Predictions of a model fitted to DFT for known or invented materials.

ML-HSE06 run on Zn2Cu4Te3S3 in P4/mmm finished: estimated band gap = 0.00 eV
ML-r2SCAN run on Y2NiP in Amm2, neutral point defect V_Y, Y-rich finished: formation energy = 3.16 eV
ML-r2SCAN run on K4Cd2SnGe in Amm2 finished: hole mass = 0.89 m_e
ML-B3LYP run on Pb7SrZr8O24 in P1 finished: estimated band gap = 4.28 eV